Calculated results with some random noise added

| compound | space group | case | theory | remark | transition level above valence band (+1/0) [eV] |
|---|---|---|---|---|---|
| monoclinic HfO₂ | P2₁/c, #14 | fluorine interstitial | approximate HSE06 hybrid DFT | F_i(+1) can rearrange into a lower defect; the host may rearrange around F_i(0); F_i can rearrange into a lower defect | 0.11 |